Within ML-r²SCAN and r²SCAN+rVV10, rhombohedral CaSnS₃ (R3̄) is found to have a low-frequency dielectric constant of 13.0.
Pd3PtCu (P21/m) was studied in ML-r²SCAN, where its E_f equals -0.05 eV per atom.
monolayer ZrNCl on PtTe was studied in ML-r²SCAN+rVV10, where its energy per unit area to separate the interface into unrelaxed slabs equals 0.23 J m-2.
Within ML-r²SCAN+rVV10, V₂AlC(0001)/K₂Te(110) (remark: this method failed a lab check) is found to have a work of separation of 1.19 J m-2.
tetragonal ZrTiAl₄Sn₅Rh (P4/mmm) was studied in ML-r²SCAN, where its plasma frequency equals 4.24 eV.
non-crystalline 64.1HfO₂·28.2Ta₂O₅·7.7SnO₂ was studied in ML-r²SCAN+rVV10 (remark: a learned potential made the glass), where its energy of formation from the elements equals -3.29 eV per atom.
Within ML-r²SCAN, crystalline AuPt deposited on Al₂O₃, with 7 interfacial O atoms per nm² (remark: a learned potential made the glass) is found to have a work per unit area to separate the interface without relaxation of 1.75 J m-2.
Rh3Sn on amorphous Al2O3 was studied in ML-r²SCAN (remark: a learned potential made the glass), where its work per unit area to separate the interface without relaxation equals 0.81 J m-2.
non-crystalline Fe₃₆Ge₁₁Te₅₃ was studied in ML-r²SCAN+rVV10 (remark: a learned potential made the glass), where its energy of formation from the elements equals 0.00 eV per atom.
β-Al₀.₅In₀.₅GaO₃/β-Ga₂O₃ grown on β-In₀.₂₅Ga₁.₇₅O₃(2̄01) was studied in an ML model of a dielectric-dependent hybrid with spin–orbit coupling (remark: this method failed a lab check), where its conduction band offset Ec(β-Ga₂O₃) − Ec(β-Al₀.₅In₀.₅GaO₃) equals -0.22 eV.
Within ML-GGA-PBEsol, the (0001) surface plane of trigonal CaZn₃As₃ (P31m) is found to have a work function of 5.23 eV.
Within ML-r²SCAN+U and HSE06, orthorhombic AgMnAsO₄ (Pnma) is found to have a low-frequency dielectric constant of 10.2.
Within ML-r²SCAN, the (110) surface plane of cubic CrFeCoNi (F4̄3m) is found to have a work function of 4.50 eV.
Within ML-r²SCAN, the (213̄0) surface plane of hexagonal Re₆IrSi₃ (P6₃mc) is found to have a work function of 4.82 eV.
Within ML-r²SCAN, Pt2AsTe (P-6m2) is found to have an electrical resistivity at 300 K of 27.2 μΩ-cm.
Within ML-r²SCAN+rVV10, ThOS(001)/SrHfO₃(010) (remark: this method failed a lab check) is found to have a work of separation of 1.04 J m-2.
Within ML-r²SCAN, the (100) surface plane of tetragonal RbCa₂PO₅ (I4/mcm) is found to have an ionisation energy of 3.78 eV.
Within ML-r²SCAN, monoclinic Ti₆Nb₄Ga₃Pb (P2₁/m) is found to have an E_f of -0.28 eV per atom.
Within ML-HSE06 with spin–orbit coupling, InP/AlAs₀.₂₅Sb₀.₇₅ grown on In₀.₁₂₅Al₀.₈₇₅Sb(001) (remark: this method failed a lab check) is found to have a conduction band offset Ec(AlAs₀.₂₅Sb₀.₇₅) − Ec(InP) of 0.79 eV.
Ba3(PSe4)(PO4) (P-1) was studied in ML-r²SCAN, where its B0 equals 31.4 GPa.
Within ML-r²SCAN, non-crystalline 30.6Ta₂O₅·38.7BaO·16.9B₂O₃·13.7Al₂O₃ (remark: a learned potential made the glass) is found to have a static dielectric constant of 12.0.
the Ti₀.₈Mg₀.₂O₁.₈–4H-SiC interface was studied in ML-r²SCAN with hybrid band edges (remark: a learned potential made the glass; this method failed a lab check), where its conduction band offset (Ti₀.₈Mg₀.₂O₁.₈ relative to 4H-SiC) equals -0.35 eV.
A neutral Sn-site vacancy (v_Sn) in monoclinic SnVO₂ (C2/m) (μ_Sn at the Sn-rich limit) was studied in ML-r²SCAN+U, where its E_f equals 0.29 eV.
Within ML-r²SCAN with HSE06 band edges, an As-site vacancy (VAs) in monoclinic Mn₂Si₂As₃P (C2) (remark: further charges may be stable) is found to have a (1+/0) thermodynamic transition level above the valence band edge of 0.54 eV.
Within ML-HSE, the (001) surface plane of triclinic RbScCr₂S₈ (P1̄) (from the bulk band edges) is found to have an ionisation energy of 4.23 eV.
P21/c Mg3P2O8(011) on Pnma Ca2Ge(011) was studied in ML-r²SCAN+rVV10 with HSE06 band edges, where its valence band offset Ev(Mg₃P₂O₈) − Ev(Ca₂Ge) equals -5.81 eV.
Within ML-r²SCAN+rVV10, orthorhombic KAlP₂S₆ (Fdd2) is found to have an E_f of -0.83 eV per atom.
Within ML-r²SCAN+rVV10, two-layer BiS₂ (remark: this method failed a lab check) is found to have a work of separation of 0.374 J m-2.
the TiS/Si(110) contact, with Cl segregation was studied in ML-r²SCAN, where its interfacial energy γ equals 0.78 J m-2.
Within ML-r²SCAN, crystalline Zr₃TaN₄ deposited on HfO₂, with 2 interfacial O atoms per nm² (remark: a learned potential made the glass; this method failed a lab check) is found to have a WF_eff of 3.91 eV.
Within ML-r²SCAN+rVV10 with HSE06 band edges, a Be(0001) coating on SrO-ended SrTiO₃(001) (cubic perovskite structure) is found to have an electron injection barrier of 1.70 eV.
A N self-interstitial (Nᵢ) in hexagonal Ca₆GaN₅ (P6₃/mcm) was studied in ML-HSE (remark: further charges may be stable), where its (1+/0) thermodynamic transition level above the valence band edge equals 1.40 eV.